formula & theory & specific interface energy γ$_{i}$ [J m-2] \\
\hline
TiOs in contact with AlGaN$_{2}$(000$\bar{1}$) & ML-r²SCAN & 1.86 \\
TiC on AlGaN2(0001) & ML-r²SCAN & -0.64 \\
TiOs on ZnTe(110) & ML-r²SCAN & 1.31 \\
ruthenium dioxide in contact with AlGaAs$_{2}$(001) & ML-r²SCAN & -3.92 \\
ScCu$_{2}$Ga in contact with SiGe(100) & ML-r²SCAN & 0.24 \\
titanium diboride in contact with gallium antimonide (100) & ML-r²SCAN & 2.34 \\
vanadium in contact with gallium antimonide (110) & ML-r²SCAN & 0.65 \\
V$_{3}$Ir in contact with SiGe(110) & ML-r²SCAN & 0.90 \\
Pt3Zn on Si(111) & ML-r²SCAN & -1.76 \\
tetraberyllium boride in contact with silicon(110) & ML-r²SCAN & 1.32 \\
erbium monosulfide in contact with InGaAs$_{2}$(001) & ML-r²SCAN & 0.14 \\
Hf2Au on InP(001) & ML-r²SCAN & -0.15 \\